According to an ML model of a dielectric-dependent hybrid + spin-orbit coupling, the β-Ga<sub>1.5</sub>Al<sub>0.5</sub>O<sub>3</sub>/β-Al<sub>1.25</sub>In<sub>0.5</sub>Ga<sub>0.25</sub>O<sub>3</sub> heterojunction, coherently strained to (−201)-oriented β-Al<sub>0.75</sub>In<sub>0.5</sub>Ga<sub>0.75</sub>O<sub>3</sub> (remark: this method failed a lab check) has a valence-band offset (first layer minus the second layer) of 0.03 eV.
At the ML model of a dielectric-dependent hybrid + spin-orbit coupling level, LaAl0.5Sc0.5O3/BaSn0.25Ge0.75O3 on PbTiO3(001) (remark: this method failed a lab check) shows a valence-band offset (first layer minus the second layer) of 0.02 eV.
At the ML model of a dielectric-dependent hybrid + spin-orbit coupling level, LaScO3/PbZr0.25Ti0.75O3 on PbHfO3(001) (remark: this method failed a lab check) shows a valence-band offset (first layer minus the second layer) of -0.94 eV.
At the ML model of a dielectric-dependent hybrid + spin-orbit coupling level, PbTiO3/BiScO3 on LaInO3(001) (remark: this method failed a lab check) shows a valence-band offset (first layer minus the second layer) of 0.35 eV.